formula & space group & case & theory & result \\
\hline
Ni(001) on LaOBr(001) (matlockite structure) & - & - & ML-r2SCAN+rVV10 with HSE06 band edges & electron Schottky barrier 1.42 eV \\
yttrium zirconium indium nitride Y₁₃ZrIn₃N₇ & I4/m & (120) slab & ML-DFT (r2SCAN) & surface energy γ 1.30 J/m^2 \\